Learned estimates of DFT results for possibly hypothetical materials (not calculations)

1. K2MoO2Br4 (P-1): ML-r²SCAN+rVV10 CB1–CB2 separation 0.34 eV
2. C8H7ClN2 (C2/c): ML-r²SCAN+rVV10 CB1–CB2 separation 0.01 eV
3. AgVOH4 (P2_1/c): ML-r2SCAN CB1–CB2 separation 0.03 eV
4. C22H36As4O8 (P-1): ML-r²SCAN+rVV10 CB1–CB2 separation 0.10 eV
5. Cs2K5Au3O2 (P-1): ML-r2SCAN CB1–CB2 separation 0.37 eV
6. TiNiSn2C8N8 (C2): ML-r2SCAN CB1–CB2 separation 0.14 eV
7. Ba6TeS5 (P2_1/c): ML-r²SCAN+rVV10 CB1–CB2 separation 0.05 eV
8. K5TcO6 (Pa-3): ML-r2SCAN CB1–CB2 separation 0.01 eV
9. C18H9Ba5 (P-1): ML-r²SCAN+rVV10 CB1–CB2 separation 0.31 eV
10. Se6H8O4 (P-1): ML-r²SCAN+rVV10 CB1–CB2 separation 0.36 eV
11. KCdAsBr6 (P312): ML-r²SCAN+rVV10 CB1–CB2 separation 0.20 eV
12. V2O2Cl6 (P2_1/c): ML-r²SCAN+rVV10 CB1–CB2 separation 0.00 eV
13. CsSbSe2S (P-1): ML-r²SCAN+rVV10 CB1–CB2 separation 0.19 eV
14. In2UO6 (Immm): ML-r2SCAN CB1–CB2 separation 0.12 eV
15. Ca2BTaO6 (R-3m): ML-r2SCAN CB1–CB2 separation 0.48 eV
16. SnN2F4 (P-1): ML-r²SCAN+rVV10 CB1–CB2 separation 2.14 eV